ML-r2SCAN+U predicts that LaCoInO5 (Pbam) has an effective hole mass of 3 m_0.
ML-DD-r2SCANH with spin-orbit coupling gives BeO<sub>4</sub>Zn<sub>3</sub> (P-43m) a predicted E<sub>g</sub> of 4.6 eV.
ML-HSE06 + spin-orbit coupling gives the interface of InSb with InAsSb (Sb fraction 0.0625) on a (110) CdTe substrate (remark: this method failed a lab check) a conduction band offset E<sub>c</sub>(InAs<sub>0.9375</sub>Sb<sub>0.0625</sub>) − E<sub>c</sub>(InSb) of -0.9 eV.
ML-r2SCAN gives the 4H-SiC(0001)/TiAl<sub>3</sub> interface an interface energy of 1.6 J/m^2.
ML-HSE06 predicts that C<sub>32</sub>H<sub>30</sub>S<sub>2</sub> (P-1) has an electronic contribution to the dielectric constant of 3.2.
ML-r2SCAN with HSE06's shift predicts that a-Si<sub>0.71</sub>Ta<sub>0.29</sub>O<sub>x</sub>N<sub>y</sub> (N/(N+O) = 0.42) (remark: a learned potential made the glass; this method failed a lab check) has a predicted optical band gap (Tauc) of 3.7 eV.
ML-r2SCAN predicts that AgHf<sub>4</sub>RuS<sub>9</sub> (C2/c) has a predicted E<sub>g</sub> of 0.0 eV.
ML-r2SCAN with HSE06 band edges gives Zn replacing P (ZnP) in IrPTe (Pbca) (remark: further charges may be stable) a (0/+) CTL above the VBM of 0.2 eV.
ML-r2SCAN predicts that a dilute Ge impurity in Cu (copper) (Fm-3m) has an enthalpy of dissolution of the solute from its elemental form of 0.1 eV.
ML-r2SCAN gives LaAsP2O9 (R-3) an average electron effective mass of 3 m_0.
ML-r2SCAN with HSE06's shift predicts that a-W<sub>0.5</sub>Mg<sub>0.5</sub>O<sub>2</sub> (remark: a learned potential made the glass; this method failed a lab check) has a predicted optical band gap (Tauc) of 4.4 eV.
ML-RPBE gives a (001) slab of Fe<sub>12</sub>GeSi<sub>8</sub>Te<sub>3</sub> (P4mm) a hydrogen adsorption energy calculated with the RPBE functional of 0.2 eV.
ML-HSE06 + spin-orbit coupling predicts that the interface of GaAs with GaAsP (P fraction 0.1875) on a (001) InP substrate (remark: this method failed a lab check) has a conduction band offset E<sub>c</sub>(GaAs<sub>0.8125</sub>P<sub>0.1875</sub>) − E<sub>c</sub>(GaAs) of 0.1 eV.
ML-r2SCAN gives MnPd<sub>4</sub>Pt (Cmmm) a predicted E<sub>g</sub> of 0.0 eV.
ML-r2SCAN+rVV10 gives W<sub>2</sub>C(010) on top of K<sub>2</sub>Se(110), fit 2 (remark: this method failed a lab check) an ideal work of separation of 1.3 J/m^2.
ML-r2SCAN predicts that Ga<sub>3</sub>GeRu<sub>3</sub>Ti<sub>2</sub>Zn (P-4m2) has a formation energy per atom of -0.4 eV/atom.
ML-r2SCAN+rVV10 with HSE06 band edges gives Rh(111)/α-In<sub>2</sub>Se<sub>3</sub> monolayer (octahedral In down) (remark: this method failed a lab check) a φ<sub>Bn</sub> of -0.3 eV.
ML-r2SCAN with HSE06 band edges gives Mg replacing As (MgAs) in As<sub>2</sub>BeSi (I-42d) (growth conditions most conducive to defect formation) (remark: further charges may be stable) a defect formation energy with E<sub>F</sub> halfway between the VBM and CBM of 3.1 eV.
ML-RPBE predicts that a (010) slab of CaN<sub>6</sub>Ta<sub>4</sub> (Cmcm) has a hydrogen adsorption energy calculated with the RPBE functional of -0.6 eV.
ML-r2SCAN+rVV10 with HSE06 band edges predicts that F replacing Te (FTe) in CdInSbTe (R3m) (growth conditions most conducive to defect formation) (remark: further charges may be stable) has a defect formation energy with E<sub>F</sub> halfway between the VBM and CBM of 1.3 eV.
ML-r2SCAN+rVV10 with HSE06 band edges predicts that P4/mmm FePt(100) on R-3m CaCN2(01-12) (remark: this method failed a lab check) has a φ<sub>Bn</sub> of 2.3 eV.
ML-r2SCAN gives amorphous Ba71Co29 oxide (remark: a learned potential made the glass) an ε(0) of 16.
ML-revTPSS gives ErAl6Cr4Ga2 (I4/mmm) a formation energy per atom of -0.2 eV/atom.
ML-r2SCAN+rVV10 with HSE06 band edges predicts that ZrIr<sub>3</sub>(111) on Ba<sub>3</sub>W<sub>2</sub>O<sub>9</sub>(11-20) (remark: this method failed a lab check) has a φ<sub>Bn</sub> of 1.4 eV.
ML-r2SCAN+rVV10 predicts that a (100) slab of AuZn<sub>3</sub> (Pm-3m) has a vacuum work function of 4.4 eV.
ML-r2SCAN predicts that Ge<sub>8</sub>LuSe<sub>29</sub>Y<sub>10</sub> (P4/mmm) has a formation energy per atom of -1.3 eV/atom.
ML-r2SCAN gives the (011) surface of HoAu8Si2 (Pmmm) a specific surface energy of 0.8 J/m^2.
ML-r2SCAN+rVV10 predicts that the Nb-terminated NbB<sub>2</sub>(0001)–Pd(001) interface (remark: this method failed a lab check) has an ideal work of separation of 5.6 J/m^2.
ML-r2SCAN gives Mg<sub>4</sub>O<sub>5</sub>Sr (P2<sub>1</sub>/m) a shear elastic modulus of 80 GPa.
ML-r2SCAN and HSE06 gives CuF<sub>6</sub>Zn<sub>2</sub> (Cmce) an electronic contribution to the dielectric constant of 2.4.
ML-r2SCAN predicts that amorphous Y53Si34Sc13 oxide (remark: a learned potential made the glass) has a formation energy per atom of -3.5 eV/atom.
ML-r2SCAN gives SiO<sub>2</sub>/HfO<sub>2</sub> (amorphous, oxide dipole layer with Ce/Nb = 50/50, Ce + Nb dose: 3.6×10¹⁴ atoms/cm²) (remark: a learned potential made the glass; this method failed a lab check; the HfO2 is largely crystalline) a ΔV<sub>T</sub> of -0.44 V.